1. PdGeS3 (C2/m), H incorporated on the S sublattice (H(S)): ML-r2SCAN+rVV10 with HSE06 band edges (remark: further charges may be stable) trap level Et − Ev (0/+) 1.33 eV
2. glassy titanium-silicon (74 at.% Ti and 26 at.% Si): ML-r²SCAN (remark: a learned potential made the glass) formation energy E_f -0.37 eV atom⁻¹
3. AgCu2TaTe2S2 (I-4m2): ML-HSE06 with spin-orbit coupling where it matters, averaged at 300 K, over all directions average effective mass of holes with the HSE06 hybrid functional 0.55 m_e
4. film of MAX-phase Ti2AlN(0001) on orthorhombic P(010): ML-r2SCAN+rVV10 with HSE06 band edges (remark: this method failed a lab check) electron injection barrier 0.26 eV
5. BaMgPoTe (P-1): ML-HSE06 estimated band gap Eg 2.37 eV
6. Si26.1Y6.9Al3.3O56.1N7.6 glass: an ML model of a learned potential density ρ 2.95 g/cm3
7. Ba2AgSb (Fm-3m), Si on Sb's site: ML-r2SCAN+rVV10 with HSE06 band edges (remark: further charges may be stable) trap level Et − Ev (-/0) 0.01 eV
8. CaInZrTe4 (Pm): ML-r2SCAN+rVV10 estimated band gap Eg 0.00 eV
9. AgCd2AlS4 (Pmn21): ML-r²SCAN direction-averaged phonon thermal conductivity of the isotopically pure crystal at room temperature from the Boltzmann transport equation with r2SCAN 1.86 W/m·K
10. film of Sc3CoC4 on Si(001), with interfacial Ir: ML-r2SCAN with HSE06 band edges (remark: this method failed a lab check) electron injection barrier 0.37 eV
11. Mg2Rh3S (P-3m1), (10-10) surface: ML-r²SCAN E_vac − EF 4.16 eV
12. SrMg2Ge2(114) surface (I4/mmm): ML-RPBE Ead of H using RPBE -0.19 eV